Machine-learning estimates for real and hypothetical materials

formula  theory  n-SBH [eV]
Ag(001)/ZnGa₂O₄(001) interface  ML-r2SCAN+rVV10 with HSE06 band edges  1.02